According to ML-r2SCAN meta-GGA, tetragonal InAl4Ti4 [No. 139] has a compression modulus of 111 GPa.
According to ML-r2SCAN meta-GGA, a neutral vanadium monovacancy in hexagonal Al3ZnV6Ta2Ti2C6 [No. 187] (μ_V at the V-rich limit) has an E_form of 3.33 eV.
According to ML-r2SCAN meta-GGA, the rhombohedral V3TiSb3P(01-12) surface [No. 160] has a WF of 4.56 eV.
At the ML-r2SCAN+rVV10 level, amorphous silicon yttrium oxynitride (Si0.95Y0.05O1.071N0.603) (remark: a learned potential made the glass) shows a Young's modulus of 128 GPa.
According to ML-r2SCAN+rVV10, rhombohedral BiBeCs4Sb [No. 160] has a conduction-band effective mass of 0.274 m_0.
According to ML-r2SCAN+rVV10, Bi(0001) on La2O3(0001) (A-type sesquioxide structure) (remark: this method failed a lab check) has a work of separation of 0.32 J/m².
According to ML-HSE06 hybrid DFT, tetragonal Ti2Pb3O7 [No. 139] has an ε_inf of 6.63.
At the ML-r2SCAN meta-GGA level, tetragonal InNi2Pa2 [No. 127] shows a compression modulus of 126 GPa.
At the ML-r2SCAN meta-GGA level, a neutral Fe monovacancy in tetragonal Ni15Fe2TiB50 [No. 139] (μ_Fe at the Fe-rich limit) shows an E_form of 1.70 eV.
At the ML-r2SCAN meta-GGA level, crystalline MoNbN2 in contact with Al2O3 (remark: a learned potential made the glass; this method failed a lab check) shows a metal gate effective work function of 3.57 eV.
According to ML-r2SCAN with hybrid band edges, the Sc0.7Er0.3O1.5/GaN insulator-semiconductor interface (remark: a learned potential made the glass; this method failed a lab check; 4f levels left out) has a conduction band offset (Sc0.7Er0.3O1.5 relative to GaN) of 1.62 eV.
At the ML-r2SCAN+rVV10 level, triclinic SnCs3PSe7 [No. 2] shows an E_f of -0.88 eV/atom.
According to ML-r2SCAN meta-GGA, ScAu on ZnO(000-1) has a specific interface energy γi of -4.10 J/m².
At the ML-r2SCAN+rVV10 with HSE06 band edges level, single-layer MoSi2N4 on an Al(111) electrode (remark: this method failed a lab check) shows an Ec − EF at the interface of 0.24 eV.
At the ML-r2SCAN+rVV10 with HSE06 band edges level, cubic BaSnO3(110) on orthorhombic BaSiN2(010) shows a valence band offset ΔEv (positive if lower in BaSiN2) of -2.65 eV.
At the ML-r2SCAN meta-GGA level, monoclinic MgBiO2Cl [No. 11] shows a G-modulus of 24.3 GPa.